Calculated results with some random noise added

We ran approximate HSE06 on Nb on the Hf sublattice directly beside a single La atom replacing Hf in monoclinic HfO2 and found that its binding energy (attraction positive) for La_Hf(-1) + Nb_Hf(+1) → La_Hf–Nb_Hf(0) is 0.08 eV.
We ran approximate HSE06 on a complex of a Sc atom occupying a Si site and a Sc_Si substitution in 4H-SiC and found that its equilibrium binding energy at mid-gap is -0.81 eV.
We ran approximate HSE06 on Bi on Si's site next to interstitial C in silicon (remark: the host may rearrange around Bi_Si–C_i(-1)) and found that its binding energy (Fermi level at the conduction band's bottom) is 1.32 eV.
We ran approximate HSE06 on the first-neighbour pair formed by substitutional B on the Ga site and an interstitial N atom in alpha-GaN and found that its binding energy (positive if they attract) (Fermi level at mid-gap) is 1.46 eV.